Crystal & Method & Remark & Work of separation per unit area [J/m²] \\
\hline
tetragonal TaP(101) on an orthorhombic Ca₂Ge(001) substrate & ML-r2SCAN+rVV10 & this method failed a lab check & 2.13 \\
cubic PaAs(100) on a cubic PbTe(100) substrate & ML-r2SCAN+rVV10 & this method failed a lab check & 1.03 \\
cubic ScSe(100) on a tetragonal TiH₂(101) substrate, lattice match 2 & ML-r2SCAN+rVV10 & this method failed a lab check & 1.10 \\
cubic TbAs(100) on a tetragonal Sr₄P₂O(001) substrate, lattice match 2 & ML-r2SCAN+rVV10 & this method failed a lab check & 0.77 \\
Pm-3m NiAl(110) on P31c Ge3Sb4(10-10) & ML-r2SCAN+rVV10 & this method failed a lab check & 1.48 \\
cubic Fe(100) on an orthorhombic TaB(010) substrate & ML-r2SCAN+rVV10 & this method failed a lab check & 5.59 \\
monoclinic Mg₃P₂O₈(011) on a hexagonal ZnO(11-20) substrate & ML-r2SCAN+rVV10 & this method failed a lab check & 0.72 \\
C2/m Al2O3(100) on C2/c BiO2(001), fit 2 & ML-r2SCAN+rVV10 & this method failed a lab check & 0.80 \\
tetragonal WSi₂(001) on a cubic Rh(110) substrate & ML-r2SCAN+rVV10 & this method failed a lab check & 5.40 \\
Fm-3m LiF(100) on C2/m Ni3Sn4(100), fit 4 & ML-r2SCAN+rVV10 & this method failed a lab check & 0.57 \\
P63/mmc Cr2AlC(10-10) on Fm-3m Au(111) & ML-r2SCAN+rVV10 & this method failed a lab check & 2.22 \\
cubic ScAl₃(100) on an orthorhombic BaCu₂Se₂(100) substrate, lattice match 2 & ML-r2SCAN+rVV10 & this method failed a lab check & 2.05 \\
cubic Rh₂P(110) on a cubic MgCu₂(111) substrate & ML-r2SCAN+rVV10 & this method failed a lab check & 3.19 \\
monoclinic Y₂SiO₅(11-1) on a tetragonal BaSrTi₂O₆(110) [perovskite (100)] substrate & ML-r2SCAN+rVV10 & this method failed a lab check & 1.73 \\
P-3m1 ZrS2(0001) on Pm-3m BaSnO3(100) & ML-r2SCAN+rVV10 & this method failed a lab check & 0.49 \\
tetragonal ZrSiO₄(100) on a cubic Cu₃VS₄(110) substrate & ML-r2SCAN+rVV10 & this method failed a lab check & 0.75 \\